Properties predicted by machine learning for possibly hypothetical materials.

RbIF8 (space group P4/nmm, no. 129) by ML-DFT-HSE06 → predicted direct band gap with SOC 3.95 eV
SrGe2As2 (space group P42mc, no. 105) by ML-DFT-HSE06 → predicted direct band gap with SOC 0.72 eV
PaLiCl6 (space group C2/m, no. 12) by ML-DFT-HSE06 → predicted direct band gap with SOC 3.94 eV
Bi2CoCs5 (space group R-3m, no. 166) by ML-r2SCAN+rVV10 → predicted direct band gap with SOC 0.65 eV
PtSb(PO4)3 (space group R3c) by ML-DFT-r2SCAN → predicted direct band gap with SOC 2.10 eV
Ag2MgGeTeSe3 (space group Cm) by ML-DFT-HSE06 → predicted direct band gap with SOC 0.87 eV
SrAsF7 (space group P-1, no. 2) by ML-DFT-r2SCAN → predicted direct band gap with SOC 5.27 eV
RbNaPtF6 (space group P312) by ML-DFT-r2SCAN → predicted direct band gap with SOC 3.17 eV
Cs2ZrI6O18 (space group R-3, no. 148) by ML-DFT-HSE06 → predicted direct band gap with SOC 4.81 eV
RbBBr3 (space group Pnnm) by ML-DFT-HSE06 → predicted direct band gap with SOC 5.33 eV
W3TlTaHfK2O16 (space group Ima2, no. 46) by ML-DFT-HSE06 → predicted direct band gap with SOC 3.96 eV
ordered Mg0.75Zn0.25Se (space group P-43m, no. 215) by ML-DFT-HSE06 → predicted direct band gap with SOC 3.15 eV
Cs2TeO4 (space group Pma2, no. 28) by ML-r2SCAN+rVV10 → predicted direct band gap with SOC 3.62 eV
SnCe2Rb2S6 (space group C2/m, no. 12) by ML-r2SCAN+rVV10 → predicted direct band gap with SOC 0.49 eV
C15H10At2ClHgN3O (space group P-1) by ML-r2SCAN+rVV10 → predicted direct band gap with SOC 1.62 eV
Sn2CsH2Br3 (space group P213, no. 198) by ML-r2SCAN+rVV10 → predicted direct band gap with SOC 2.63 eV
Mg15AuHf8O32 (space group P1) by ML-GW (G₀W₀@r2SCAN) → predicted direct band gap with SOC 3.03 eV
VTiCl4 (space group P2/c, no. 13) by ML-DFT-HSE06 → predicted direct band gap with SOC 2.68 eV
K3Rb9P8Br36 (space group P-4) by ML-r2SCAN+rVV10 → predicted direct band gap with SOC 2.11 eV
Bi9Ag4MgNa3TeO24 (space group P-1, no. 2) by ML-GW (G₀W₀@r2SCAN) → predicted direct band gap with SOC 2.75 eV
Pt2TeS3 (space group C2/m) by ML-r2SCAN+rVV10 → predicted direct band gap with SOC 0.82 eV
BaSiBr2 (space group R3m) by ML-DFT-HSE06 → predicted direct band gap with SOC 1.71 eV
RbNa7La8CuPd7O24 (space group P1) by ML-DFT-HSE06 → predicted direct band gap with SOC 2.24 eV
PtKCsF6 (space group P312, no. 149) by ML-DFT-HSE06 → predicted direct band gap with SOC 4.87 eV
PbK2IBrCl2 (space group I4mm, no. 107) by ML-r2SCAN+rVV10 → predicted direct band gap with SOC 2.16 eV
Hf2Tb2O7 pyrochlore by ML-GW (G₀W₀@r2SCAN) (remark: 4f levels left out) → predicted direct band gap with SOC 5.48 eV
WGa6Sr4O16 (space group I-43m, no. 217) by ML-GW (G₀W₀@r2SCAN) → predicted direct band gap with SOC 5.91 eV
TaPdBiO6 (space group P312, no. 149) by ML-DFT-r2SCAN → predicted direct band gap with SOC 1.15 eV
Sr12SiBi2BSb2As2 (space group P21/c) by ML-r2SCAN+rVV10 → predicted direct band gap with SOC 0.45 eV
MgMoF8 (space group P4/mcc) by ML-DFT-HSE06 → predicted direct band gap with SOC 4.08 eV
PAsS3 (space group Pnma, no. 62) by ML-DFT-HSE06 → predicted direct band gap with SOC 2.32 eV
PrCsTe2O8 (space group P4/nnc, no. 126) by ML-DFT-r2SCAN (remark: 4f levels left out) → predicted direct band gap with SOC 2.59 eV